Values estimated by a neural network (not simulated directly).

HfSc4Ta12Nb3Pt20 (I-43m) by ML-r²SCAN → cohesive energy per atom 7.15 eV atom⁻¹
tetragonal Sc₃AgIn₂ (#123) by ML-r²SCAN → Pugh's ductility index (B/G) 2.09
tetragonal NaTa₂S₂ (#139) by ML-r²SCAN → spectral width of the indefinite-permittivity range 0.401 eV
cubic Nd₂Th₂O₇ (#227) by ML-r2SCAN+rVV10 → density 8.25 g/cc